Estimated by a model fitted to DFT

Calculations on Be on Hf's site next to Li on Hf's site in monoclinic HfO2 in P21/c with ML-estimated DFT-HSE06 yield a pair binding energy (positive if bound) for $\mathrm{Be_{Hf}}$ (q = +1) + $\mathrm{Li_{Hf}}$ (q = 0) ⇌ ($\mathrm{Be_{Hf}}$-$\mathrm{Li_{Hf}}$) (q = +1) of 1.51 eV.
With estimated DFT-HSE06, we obtain for C on N's site next to interstitial Cu in wurtzite GaN in P63mc a pair binding energy (positive if bound) for $\mathrm{C_{N}}$ (q = 0) + $\mathrm{Cu_{i}}$ (q = +2) ⇌ ($\mathrm{C_{N}}$-$\mathrm{Cu_{i}}$) (q = +2) of 0.81 eV.
With estimated DFT-HSE06, we obtain for Ga on Si's site next to vanadium (V, which isn't a vacancy) on Si's site in 4H-SiC in P63mc a pair binding energy (positive if bound) for neutral defects of 1.47 eV.
Calculations on C on Al's site next to S on O's site in alpha-Al2O3 in R-3c with surrogate DFT-HSE06 yield a pair binding energy (positive if bound) for Fermi level in the middle of the gap of 2.11 eV.
Calculations on Sr on Si's site next to a vacancy of Si in α-quartz SiO2 in P3221 with ML-DFT-HSE06 yield a pair binding energy (positive if bound) for $\mathrm{Sr_{Si}}$ (q = -2) + $\mathrm{V_{Si}}$ (q = -1) ⇌ ($\mathrm{Sr_{Si}}$-$\mathrm{V_{Si}}$) (q = -3) of 2.51 eV.
With surrogate DFT-HSE06, we obtain for the $\mathrm{H_{i}}$-$\mathrm{Se_{Ge}}$ complex in α-Ge a pair binding energy (positive if bound) for $\mathrm{Se_{Ge}}$ (q = +2) + $\mathrm{H_{i}}$ (q = -1) ⇌ ($\mathrm{Se_{Ge}}$-$\mathrm{H_{i}}$) (q = +1) of 1.39 eV.
With estimated DFT-HSE06, we obtain for the $\mathrm{Y_{Zn}}$-$\mathrm{I_{Te}}$ complex in cubic ZnTe a pair binding energy (positive if bound) for neutral defects of 0.99 eV.
Calculations on F on O's site next to Sc on Ti's site in anatase TiO2 in I41/amd with ML-predicted DFT-HSE06 yield a pair binding energy (positive if bound) for $\mathrm{F_{O}}$ (q = +1) + $\mathrm{Sc_{Ti}}$ (q = -1) ⇌ ($\mathrm{F_{O}}$-$\mathrm{Sc_{Ti}}$) (q = 0) of 0.16 eV.
With ML-estimated DFT-HSE06, we obtain for the $\mathrm{N_{i}}$-$\mathrm{Ti_{Mg}}$ complex in rock-salt MgO a pair binding energy (positive if bound) for $\mathrm{Ti_{Mg}}$ (q = +2) + $\mathrm{N_{i}}$ (q = +2) ⇌ ($\mathrm{Ti_{Mg}}$-$\mathrm{N_{i}}$) (q = +4) of -1.62 eV.
Calculations on the $\mathrm{Te_{O}}$-$\mathrm{Ca_{Zn}}$ complex in wurtzite ZnO in P6$_{3}$mc with ML-DFT-HSE06 yield a pair binding energy (positive if bound) for $\mathrm{Ca_{Zn}}$ (q = 0) + $\mathrm{Te_{O}}$ (q = +2) + h⁺ ⇌ ($\mathrm{Ca_{Zn}}$-$\mathrm{Te_{O}}$) (q = +3) of 0.39 eV.
With ML-DFT-HSE06, we obtain for Br on O's site next to a vacancy of O in Cu2O in Pn-3m (remark: shallow levels aren't counted) a (+/−) transition level above the valence band of 1.19 eV.
With ML-estimated DFT-HSE06, we obtain for Se on N's site next to Zr on Al's site in wurtzite AlN in P63mc (remark: shallow levels aren't counted) a (2+/+) double donor level above the valence band of 3.56 eV.